A fitted model's guesses for possibly hypothetical materials (not calculations):

With ML-r2SCAN meta-GGA, we obtain for the Ag$_{21}$Al$_{2}$SSb$_{7}$Te$_{30}$(110) surface in P$\bar{4}$m2, #115 a surface energy σ of 0.21 J/m².
With ML-r2SCAN+rVV10, we obtain for CoPt(100) (P4/mmm) deposited on ZnS(100) (F$\bar{4}$3m) (remark: this method failed a lab check) a work of separation W$_{sep}$ of 2.18 J/m².
Calculations on amorphous SiO2/HfO2 with an oxide layer of Na with ML-r2SCAN meta-GGA (remark: a learned potential made the glass; this method failed a lab check; the HfO2 is largely crystalline) yield a shift in threshold voltage of -1.634 V.
With ML-r2SCAN meta-GGA, we obtain for AlCd in contact with a-HfSiO$_{4}$ (remark: a learned potential made the glass) an unrelaxed W$_{ad}$ of 0.72 J/m².